F-43m NbFeSb(110) on P-4m2 GdInAs2(100) [zincblende (110)]
functional: ML-r²SCAN+rVV10 with HSE06 band edges
remark: 4f levels left out
valence offset (film less substrate): 0.2 eV

Ag$_2$O(110)/Cu$_3$VSe$_4$(110)
functional: ML-r²SCAN+rVV10 with HSE06 band edges
valence offset (film less substrate): 0.0 eV

P4/nmm BaHCl(001) on Pnma CsPbBr3(010)
functional: ML-r²SCAN+rVV10 with HSE06 band edges
valence offset (film less substrate): -0.8 eV

CuGaS$_2$(110)/RbTmS$_2$(10$\bar{1}$4)
functional: ML-r²SCAN+rVV10 with HSE06 band edges
remark: 4f levels left out
valence offset (film less substrate): 0.7 eV

K$_3$AuO(100)/BiNbO$_4$(010)
functional: ML-r²SCAN+rVV10 with HSE06 band edges
valence offset (film less substrate): 2.1 eV

CsPbCl$_3$(110)/CuInS$_2$(101)
functional: ML-r²SCAN+rVV10 with HSE06 band edges
valence offset (film less substrate): -0.3 eV

Pm-3m KMgF3(110) on Fm-3m CaO(100), fit 2
functional: ML-r²SCAN+rVV10 with HSE06 band edges
valence offset (film less substrate): -5.0 eV

BeSiN$_2$(010)/triclinic HfZrO$_4$(001) [baddeleyite (001)]
functional: ML-r²SCAN+rVV10 with HSE06 band edges
valence offset (film less substrate): 0.8 eV

SmSF(001)/La$_4$Ti$_3$O$_{12}$(0001)
functional: ML-r²SCAN+rVV10 with HSE06 band edges
remark: 4f levels left out
valence offset (film less substrate): -0.3 eV

BiOCl(001)/Cu$_2$CdSiTe$_4$(001)
functional: ML-r²SCAN+rVV10 with HSE06 band edges
valence offset (film less substrate): -3.4 eV

GdTaO$_4$(11$\bar{1}$)/InN(11$\bar{2}$0)
functional: ML-r²SCAN+rVV10 with HSE06 band edges
remark: 4f levels left out
valence offset (film less substrate): -1.8 eV

hexagonal CdS(10$\bar{1}$0)/NaRhO$_2$(0001)
functional: ML-r²SCAN+rVV10 with HSE06 band edges
valence offset (film less substrate): -1.4 eV

AlGaAs$_2$(112) [zincblende (110)]/SiO$_2$(100) [I$\bar{4}$2d], coincidence cell 2
functional: ML-r²SCAN+rVV10 with HSE06 band edges
valence offset (film less substrate): 4.0 eV

LaP(100)/CdZnTe$_2$(100) [zincblende (110)]
functional: ML-r²SCAN+rVV10 with HSE06 band edges
valence offset (film less substrate): 0.3 eV

YF$_3$(010)/CaWO$_4$(112)
functional: ML-r²SCAN+rVV10 with HSE06 band edges
valence offset (film less substrate): -2.2 eV

AgTcO$_4$(001)/Rb$_2$S$_3$(010)
functional: ML-r²SCAN+rVV10 with HSE06 band edges
valence offset (film less substrate): -1.8 eV